Neural-network predictions for materials that may not exist (not simulated directly).

With ML-r²SCAN+rVV10, we obtain for amorphous Ni85Y15 oxynitride with 32% N (remark: a learned potential made the glass) an avg. bond length of 2.213 Å.
Calculations on the RbHoS2 (10-14) [R-3m]/CaS (100) [Fm-3m] interface with ML-r²SCAN+rVV10 yield a shortest film–substrate distance of 2.83 Å.